Properties predicted by machine learning for known or invented materials (not calculations).

[ML-DFT-r2SCAN] AgGaSeS (I212121): ε(0) = 9.9
[ML-r2SCAN+U and HSE06] CuNi3SO7 (C2): ε(0) = 9.1
[ML-DFT-r2SCAN] ZrTi4MoO13 (C2): ε(0) = 54.7
[ML-r2SCAN+U and HSE06] Ba3Mn2GeO9 (P63/mmc): ε(0) = 22.2